| Crystal | Symmetry | Case | Functional | Remark | Charge-state 0 formation energy (E$_{F}$ at the VB maximum) [eV] |
|---|---|---|---|---|---|
| CaFe2O4-type SrSc$_{2}$O$_{4}$ | - | Ra substitutional on O (RaO), in the growth environment that most promotes this defect | ML-r2SCAN with HSE06 band edges | further charges may be stable | 7.55 |
| WS$_{2}$ | #160 | H in an interstitial position (H$_{\mathrm{i}}$), in the growth environment that most promotes this defect | ML-r2SCAN+rVV10 with HSE06 band edges | further charges may be stable | 2.64 |
| Cu$_{3}$Ga$_{3}$S$_{4}$Sb$_{2}$ | #5 | Ni substitutional on Cu (NiCu), in the growth environment that most promotes this defect | ML-r2SCAN+rVV10 with HSE06 band edges | further charges may be stable | 0.64 |
| Ba$_{5}$Sb$_{4}$ | #64 | Cr substitutional on Sb (CrSb), in the growth environment that most promotes this defect | ML-r2SCAN+rVV10 with HSE06 band edges | further charges may be stable | 1.78 |